Pt3Sn2Sb in Cmcm; ML-r2SCAN; plasma energy ħω_p 5.8 eV